ML-r2SCAN+rVV10 gives Fm-3m PtIn2(111) on Pca21 HfO2(110) (remark: this method failed a lab check) a work of separation of 1.07 J/m².